# Properties predicted by machine learning for real and hypothetical materials (not calculations)

With ML-r2SCAN+rVV10 on a learned potential's paths, we obtain for diffusion of interstitial antimony in K₂AgSbS₃ (space group P2₁3) (ion charge: 3, path: the easiest) a migration energy barrier of 0.4 eV.

With ML-r2SCAN on a learned potential's paths, we obtain for barium vacancy diffusion in BaNd₂O₄ (space group Pnma) (ion charge: 2, path: the easiest) a migration energy barrier of 0.7 eV.

With ML-HSE06 on a learned potential's paths, we obtain for strontium vacancy diffusion in Sr₂Th₆O₁₃ (space group C2/m) (ion charge: 2, path: the easiest) a migration energy barrier of 1.7 eV.

Calculations on cadmium vacancy diffusion in ordered CdTe₀.₇₅Se₀.₂₅ (space group P4̄3m) (ion charge: 2, path: the easiest) with ML-HSE06 on a learned potential's paths yield a migration energy barrier of 0.9 eV.